FeNaO6Se2 (Pna21, orthorhombic)
functional: ML-r2SCAN+U shifted to the HSE06 gap
refractive index at 589 nm: 1.99

H14PdC10N2O8 (P21/c, monoclinic)
functional: ML-r2SCAN+rVV10
longitudinal sound velocity: 4.05 km s⁻¹

CdCsTbTe3 (Cmcm, orthorhombic), for T = 300 K
functional: ML-r2SCAN+rVV10
50% thermal conductivity accumulation frequency: 30.2 cm-1

Ba31FeO32 (Fmm2, orthorhombic)
functional: ML-r2SCAN
spontaneous magnetization: 0.043 T

F3N9Nb2Pa4 (C2/m, monoclinic)
functional: ML-r2SCAN+rVV10
ΔE(VB1–VB2): 0.304 eV

amorphous Si29Zr28Cu24Ge19 oxide
functional: ML-r2SCAN+rVV10
remark: a learned potential made the glass
mean nearest-neighbour bond distance: 1.929 Å

As4Ni2SrZr (Amm2, orthorhombic)
functional: ML-r2SCAN
interband contribution to ε_2 at 2 eV: 15.2

CuFe6Rh (C2/m, monoclinic)
functional: ML-r2SCAN
magnetic moment per atom: 2.250 μ_B/atom

SrGa2As2O7 (R32)
functional: ML-r2SCAN
intensity of the strongest IR band: 2306 km/mol

KLaO12Sr2Ti4 (P-42m, tetragonal)
functional: ML-r2SCAN shifted to the HSE06 gap
birefringence (λ = 589 nm): 0.0094

V2Co3Pt4 (C2/m)
functional: ML-r2SCAN
bulk modulus (K): 223 GPa

AlCuPtRh (Pmmm, orthorhombic)
functional: ML-r2SCAN
reflectance at a wavelength of 650 nm: 56.6 %